Values estimated by a neural network for known or invented materials (not calculations):

[ML-r2SCAN+rVV10] LaRbCs2Cl6 in C2/m: hole mass = 7.3 m_e
[ML-r2SCAN meta-GGA] Ga4GeAs2Te(110) surface in I-42m: surface energy = 0.65 J/m2
[ML-r2SCAN meta-GGA] BiScWO6 in P-31c, (11-23) surface, from the bulk band edges: ionization energy = 6.12 eV
[ML-r2SCAN meta-GGA] Pd6Cu2Si in C2/m: energy of formation = -0.30 eV/atom
[ML-HSE06 hybrid DFT] Gd3NbO7 in Pnma, interstitial Li (remark: further charges may be stable): transition level above valence band (+1/0) = 3.84 eV
[ML-r2SCAN meta-GGA] CdMn2WO6 in R3, at 300 K: isotopically pure lattice thermal conductivity = 2.90 W/(m K)
[ML-r2SCAN meta-GGA] fcc palladium, dilute solid solution of germanium: heat of solution from its element = -1.45 eV
[ML-r2SCAN+rVV10] ZrBa2Se2S2 in Pbam: bulk modulus = 53 GPa
[ML-r2SCAN on a learned potential's paths] NdP2B2 in I4/mmm, boron vacancy (V(B)) diffusion, path: the easiest: migration barrier = 1.87 eV
[ML-r2SCAN+rVV10 with HSE06 band edges] BaF2 (111) on top of ZnSiO3 (110): valence offset (film less substrate) = -1.47 eV
[ML-r2SCAN+rVV10] Na3Rb2Cs3Se4O12 in P-3m1: mean electron mass = 1.95 m_e
[ML-r2SCAN meta-GGA] Ga3Au2Zn4 in C2/m: bulk modulus = 88 GPa